rhombohedral CuAlO₂(011̄2)/cubic PbTiO₃(100)
functional: ML-r2SCAN+rVV10 with HSE06 band edges
valence-band offset (CuAlO₂ minus PbTiO₃): 1.37 eV

RbTl₂V₃F₁₂ (R3̄m, No. 166)
functional: ML-r2SCAN+U
estimated bandgap: 1.41 eV

CaIrAl (Pnma, No. 62)
functional: ML-r²SCAN
electrical resistivity at 300 K: 22.6 μΩ·cm

SiRhAs₂(010) (Cmcm, No. 63)
functional: ML-r²SCAN
surface energy: 0.61 J m⁻²

YNb₆Sr₄ (R3̄m, No. 166)
functional: ML-r²SCAN
estimated bandgap: 0.00 eV

Co₃Sb/a-SiO₂ interface
functional: ML-r²SCAN
remark: a learned potential made the glass; this method failed a lab check
Φ_m,eff: 4.41 eV

Ni₃Au₂Bi(112̄0) (P3̄m1, No. 164)
functional: ML-RPBE
*OH adsorption energy ΔE from RPBE: 0.35 eV

BaLa₁₀Ge₃S₆O₁₆ (P2₁, No. 4)
functional: ML-r²SCAN
r2SCAN high-frequency relative permittivity: 4.77

Sr₃B₂N₄(100) (Immm, No. 71)
functional: ML-r²SCAN
surface energy: 0.93 J m⁻²

Ta₂AuC (P6₃/mmc, No. 194)
functional: ML-PBEsol with spin–orbit coupling
electrical resistivity at 300 K: 22.1 μΩ·cm

amorphous Se95Ti3Y2 oxide
functional: an ML model of a learned potential
density: 3.75 g cm⁻³

ScNiSb (F-43m), Sb and Sc on each other's sites, charge: 0
functional: ML-r²SCAN
energy required to interchange two atoms on nearby lattice sites: 6.27 eV